# ML estimates

Task: estimate the ML-HSE06 result for a Na-for-Ca substitution (Na(Ca)) in TiCaSiS5 (space group C2/c, no. 15) (remark: further charges may be stable).
Answer: acceptor ionization energy (0/−1) 0.2 eV

Q: What does ML-HSE06 + SOC give for the In0.6875Al0.1875Ga0.125P–AlGaAs (50% Al) heterointerface on GaAs(001) (remark: this method failed a lab check)?
A: The CBO (Al0.5Ga0.5As − In0.6875Al0.1875Ga0.125P) is 0.2 eV.

Task: estimate the ML-r2SCAN result for NiCoSi (space group Pnma, no. 62).
Answer: ΔE_f -0.4 eV per atom

Q: What does ML-r²SCAN+U give for Ni2TlO4 (space group Imma)?
A: The elastic shear modulus is 49 GPa.